compound  symmetry  system  functional  work function [eV]
HfTaPt4  C2/m  (100)-oriented surface  ML-DFT-r2SCAN  4.93